Calculated results with some random noise added

compound	system	method	remark	transition level above valence band (+1/0) [eV]
wurtzite GaN	nearest-neighbor pair of P replacing a N atom and Be replacing a Ga atom	approximate HSE06	Be_Ga–P_N can rearrange into a lower defect	0.55